{"formula": "GaAs0.875Sb0.125/In0.375Al0.375Ga0.25P on GaAs(001)", "xc": "ML-HSE06 + SOC", "remark": "this method failed a lab check", "conduction band offset E_c(second layer) − E_c(first layer) [eV]": 0.19}
{"formula": "In0.0625Al0.9375N/In0.125Al0.25Ga0.625N on ZnO(0001)", "xc": "ML-HSE06 + SOC", "remark": "this method failed a lab check", "conduction band offset E_c(second layer) − E_c(first layer) [eV]": -1.03}
{"formula": "interface of AlₓGa₁₋ₓAs (x = 0.8125) with Ge on GaAs(001)", "xc": "ML-HSE06 + SOC", "remark": "this method failed a lab check", "conduction band offset E_c(second layer) − E_c(first layer) [eV]": -0.10}
{"formula": "interface of Hg₀.₅₆₂₅Zn₀.₁₈₇₅Cd₀.₂₅Te with Hg₀.₀₆₂₅Cd₀.₄₃₇₅Mg₀.₅Te on Cd₀.₃₇₅Mg₀.₆₂₅Te(110)", "xc": "ML-HSE06 + SOC", "remark": "this method failed a lab check", "conduction band offset E_c(second layer) − E_c(first layer) [eV]": 1.02}
{"formula": "interface of GaP₁₋ₓSbₓ (x = 0.4375) with AlₓGa₁₋ₓAs (x = 0.125) on GaAs(001)", "xc": "ML-HSE06 + SOC", "remark": "this method failed a lab check", "conduction band offset E_c(second layer) − E_c(first layer) [eV]": -0.28}
{"formula": "interface of Si₁₋ₓGeₓ (x = 0.9375) with Ge on GaAs(110)", "xc": "ML-HSE06 + SOC", "remark": "this method failed a lab check", "conduction band offset E_c(second layer) − E_c(first layer) [eV]": 0.01}
{"formula": "interface of Si with Si₁₋ₓGeₓ (x = 0.09375) on Ge(110)", "xc": "ML-HSE06 + SOC", "remark": "this method failed a lab check", "conduction band offset E_c(second layer) − E_c(first layer) [eV]": 0.05}
{"formula": "In0.625Ga0.375As/In0.5625Ga0.4375As0.125P0.25Sb0.625 on CdS0.125Se0.875(110)", "xc": "ML-HSE06 + SOC", "remark": "this method failed a lab check", "conduction band offset E_c(second layer) − E_c(first layer) [eV]": 0.60}
{"formula": "interface of In₀.₅₆₂₅Al₀.₄₃₇₅As₀.₈₇₅Sb₀.₁₂₅ with In₀.₂₅Al₀.₁₈₇₅Ga₀.₅₆₂₅As on InP(001)", "xc": "ML-HSE06 + SOC", "remark": "this method failed a lab check", "conduction band offset E_c(second layer) − E_c(first layer) [eV]": -0.13}
{"formula": "In0.5625Al0.4375As0.0625P0.9375/MgSe on GaAs(110)", "xc": "ML-HSE06 + SOC", "remark": "this method failed a lab check", "conduction band offset E_c(second layer) − E_c(first layer) [eV]": 0.13}
{"formula": "interface of GaAs with In₀.₂₅Al₀.₆₂₅Ga₀.₁₂₅As₀.₃₇₅Sb₀.₆₂₅ on InP(001)", "xc": "ML-HSE06 + SOC", "remark": "this method failed a lab check", "conduction band offset E_c(second layer) − E_c(first layer) [eV]": 0.76}
{"formula": "interface of InAs₁₋ₓPₓ (x = 0.0625) with InₓAl₁₋ₓAs (x = 0.5625) on InP(001)", "xc": "ML-HSE06 + SOC", "remark": "this method failed a lab check", "conduction band offset E_c(second layer) − E_c(first layer) [eV]": 0.58}
{"formula": "interface of MgS₁₋ₓSeₓ (x = 0.5) with In₀.₇₅Al₀.₀₆₂₅Ga₀.₁₈₇₅P on InP(001)", "xc": "ML-HSE06 + SOC", "remark": "this method failed a lab check", "conduction band offset E_c(second layer) − E_c(first layer) [eV]": -0.73}
{"formula": "interface of InₓGa₁₋ₓAs (x = 0.9375) with In₀.₅₆₂₅Ga₀.₄₃₇₅As₀.₆₂₅P₀.₃₇₅ on GaSb(001)", "xc": "ML-HSE06 + SOC", "remark": "this method failed a lab check", "conduction band offset E_c(second layer) − E_c(first layer) [eV]": 0.25}
{"formula": "interface of In₀.₃₇₅Ga₀.₆₂₅As₀.₁₂₅Sb₀.₈₇₅ with AlAs on GaSb(001)", "xc": "ML-HSE06 + SOC", "remark": "this method failed a lab check", "conduction band offset E_c(second layer) − E_c(first layer) [eV]": 0.10}
{"formula": "Zn0.1875Cd0.8125Te/Hg0.4375Cd0.5625Te on Zn0.5Cd0.3125Mg0.1875Te(001)", "xc": "ML-HSE06 + SOC", "remark": "this method failed a lab check", "conduction band offset E_c(second layer) − E_c(first layer) [eV]": -0.60}
{"formula": "Al0.6875Ga0.3125As0.4375Sb0.5625/In0.3125Al0.6875As0.5Sb0.5 on GaSb(001)", "xc": "ML-HSE06 + SOC", "remark": "this method failed a lab check", "conduction band offset E_c(second layer) − E_c(first layer) [eV]": -0.04}
{"formula": "interface of InₓGa₁₋ₓAs (x = 0.875) with GaAs₁₋ₓSbₓ (x = 0.8125) on InAs(001)", "xc": "ML-HSE06 + SOC", "remark": "this method failed a lab check", "conduction band offset E_c(second layer) − E_c(first layer) [eV]": 0.66}
{"formula": "Cd0.875Mg0.125Se/Zn0.3125Mg0.6875Te on GaSb(001)", "xc": "ML-HSE06 + SOC", "remark": "this method failed a lab check", "conduction band offset E_c(second layer) − E_c(first layer) [eV]": 1.45}
{"formula": "interface of In₀.₃₇₅Ga₀.₆₂₅As₀.₃₇₅Sb₀.₆₂₅ with In₀.₃₁₂₅Al₀.₆₈₇₅As₀.₄₃₇₅Sb₀.₅₆₂₅ on GaSb(001)", "xc": "ML-HSE06 + SOC", "remark": "this method failed a lab check", "conduction band offset E_c(second layer) − E_c(first layer) [eV]": 0.68}
{"formula": "interface of In₀.₉₃₇₅Al₀.₀₆₂₅As₀.₉₃₇₅Sb₀.₀₆₂₅ with InAs₀.₃₇₅P₀.₁₈₇₅Sb₀.₄₃₇₅ on InAs(001)", "xc": "ML-HSE06 + SOC", "remark": "this method failed a lab check", "conduction band offset E_c(second layer) − E_c(first layer) [eV]": 0.23}
{"formula": "interface of InₓGa₁₋ₓAs (x = 0.3125) with AlAs₁₋ₓSbₓ (x = 0.75) on InP(001)", "xc": "ML-HSE06 + SOC", "remark": "this method failed a lab check", "conduction band offset E_c(second layer) − E_c(first layer) [eV]": 0.84}
{"formula": "interface of InₓGa₁₋ₓAs (x = 0.0625) with In₀.₁₈₇₅Ga₀.₈₁₂₅As₀.₇₅Sb₀.₂₅ on GaAs(001)", "xc": "ML-HSE06 + SOC", "remark": "this method failed a lab check", "conduction band offset E_c(second layer) − E_c(first layer) [eV]": -0.03}
{"formula": "Si0.71875Ge0.28125/Si0.8125Ge0.1875 on Si0.25Ge0.75(001)", "xc": "ML-HSE06 + SOC", "remark": "this method failed a lab check", "conduction band offset E_c(second layer) − E_c(first layer) [eV]": -0.08}